Machine-learning estimates, not calculations

| Formula | Functional | Remark | Work of separation [J m⁻²] |
|---|---|---|---|
| Cs₂TeCl₆(110) [Fm3̄m]/PtS(101) [P4₂/mmc] interface | estimated r2SCAN+rVV10 | - | 0.28 |
| Pmmn Cu3Ge(001) on P63mc CdS(10-10) | estimated r2SCAN+rVV10 | this method failed a lab check: work of separation | 1.06 |
| Al₂O₃(0001) [R3̄c]/Nd₂O₂Se(0001) [P3̄m1] interface | estimated r2SCAN+rVV10 | - | 1.87 |
| NiTe₂(0001) [P3̄m1]/LuVO₄(100) [I4₁/amd] interface | estimated r2SCAN+rVV10 | this method failed a lab check: work of separation | 0.36 |
| CaPtO₃(110) [Cmcm]/NdGaO₃(100) [Pnma] interface | estimated r2SCAN+rVV10 | - | 3.15 |
| YB₂(112̄0) [P6/mmm]/Ba₂CaWO₆(110) [I4/m] interface | estimated r2SCAN+rVV10 | this method failed a lab check: work of separation | 1.7 |
| SrZrO₃(001) [Pnma]/Cu₃NbSe₄(110) [P4̄3m] interface | estimated r2SCAN+rVV10 | - | 0.93 |
| Pa(101) [I4/mmm]/RuAl₂(111) [Fddd] interface | estimated r2SCAN+rVV10 | this method failed a lab check: work of separation | 3.14 |
| PdCoO₂(011̄2) [R3̄m]/VH₂(110) [Fm3̄m] interface | estimated r2SCAN+rVV10 | - | 2.85 |
| Ir₂Si(100) [Pnma]/BaZnF₄(110) [Cmc2₁] interface | estimated r2SCAN+rVV10 | this method failed a lab check: work of separation | 0.71 |
| Cr₃C₂(001) [Pnma]/Fe(110) [Im3̄m] interface | estimated r2SCAN+rVV10 | - | 5.03 |
| Nb₄N₅(001) [I4/m]/V₃Si(110) [Pm3̄n] interface | estimated r2SCAN+rVV10 | - | 3.98 |
| P63/mmc LaSeF(10-10) on P-4m2 AlInP2(001) [zincblende (100)] | estimated r2SCAN+rVV10 | - | 0.63 |
| RbTmO₂(0001) [R3̄m]/SmSI(0001) [R3̄m] interface | estimated r2SCAN+rVV10 | - | 0.28 |
| R-3m Pt3Te4(0001) on P4/mmm MnAl(001) | estimated r2SCAN+rVV10 | - | 1.8 |
| P63/mmc AuSn(10-11) on Fm-3m TaC(100) | estimated r2SCAN+rVV10 | - | 1.62 |